The (001) surface of RbYMgTe3 (Cmcm) was studied in ML-r2SCAN meta-GGA, where its ionization potential equals 4.96 eV. The (001) facet of PtVAs (No. 62) was studied in ML-r2SCAN meta-GGA, where its surface energy equals 1.15 J/m2. Within ML-r2SCAN meta-GGA, the (100) facet of FeSnPt5 (No. 123) is found to have a work function of 4.78 eV. The (331) facet of zinc sulfide (No. 225) was studied in ML-r2SCAN meta-GGA, where its ionization potential equals 5.77 eV. Within ML-r2SCAN+U, AgCdO2F2 (P21/m) (remark: without LO-TO splitting) is found to have a highest zone-center phonon of 1300 cm-1. Within ML-r2SCAN+rVV10, C12H14Cl2 (No. 55) is found to have a hole mass of 4.2 m_e. La2Ag3Pd4 (Fmmm) was studied in ML-r2SCAN meta-GGA, where its formation energy equals -0.55 eV/atom. Within ML-r2SCAN meta-GGA, Al2MgSiAs4 (No. 7) is found to have a hole mass of 0.62 m_e. Within ML-HSE06 on a learned potential's paths, migration of the zinc interstitial in zinc selenide (No. 186) (ion charge: 2, path: the easiest) is found to have a migration barrier of 0.51 eV. Within ML-r2SCAN+rVV10 with HSE06 band edges, a film of hexagonal Sr(0001) on cubic GaSb(100) (remark: this method failed a lab check) is found to have an electron barrier of 0.38 eV. Ag7Pd2Sr3 (No. 166) was studied in ML-r2SCAN meta-GGA, where its plasma frequency equals 4.38 eV. Within ML-r2SCAN meta-GGA, a neutral tantalum vacancy (VTa) in Ta2MgLa2Ca3O12 (No. 1) (under tantalum-rich conditions) is found to have a formation energy of 16.06 eV. HfCa2O4 (No. 139) was studied in ML-HSE06 hybrid DFT, where its predicted band gap equals 4.78 eV. The (311) surface of CaSc2O4 (Fd-3m) (from the bulk band edges) was studied in ML-r2SCAN meta-GGA, where its ionization potential equals 5.37 eV. Within an ML model of a dielectric-dependent hybrid+SOC, the BiLuO3/YLuO3 heterojunction (substrate: Sr0.5Pb0.5SnO3(001)) (remark: this method failed a lab check) is found to have a hole barrier from the first layer into the second of 0.56 eV. crystalline Ta3WN4 on amorphous Al2O3 was studied in ML-r2SCAN meta-GGA (remark: a learned potential made the glass), where its unrelaxed work of separation equals 1.09 J/m². The (100) facet of Ta4GeB (No. 125) was studied in ML-r2SCAN meta-GGA, where its surface energy equals 2.86 J/m2. A dilute In impurity in rhodium (No. 225) was studied in ML-r2SCAN meta-GGA, where its heat of solution from its element equals -0.41 eV. SrHfN2 (I-42d) was studied in ML-r2SCAN meta-GGA, where its electron effective mass equals 0.52 m_e. Within ML-r2SCAN meta-GGA, RhBaGe (No. 12) is found to have a formation energy of -0.72 eV/atom. Within ML-r2SCAN meta-GGA, IrMn8 (No. 139) is found to have a resistivity at 300 K of 40.4 μΩ cm. The (001) surface of Ca3Nb2P4O18 (P-1) (from the bulk band edges) was studied in ML-r2SCAN meta-GGA, where its ionization potential equals 8.00 eV. Within ML-r2SCAN meta-GGA, the a-SiO2/a-HfO2 heterostructure with a ternary oxide interlayer of 75 cation% In and 25 cation% Ti (remark: a learned potential made the glass; this method failed a lab check; the HfO2 is largely crystalline) is found to have a threshold shift of -0.111 V. amorphous Si–As–Te–Se (9 at.% Si, 17 at.% As, 40 at.% Te and 34 at.% Se) was studied in an ML model of a learned potential, where its density equals 4.63 g/cm³.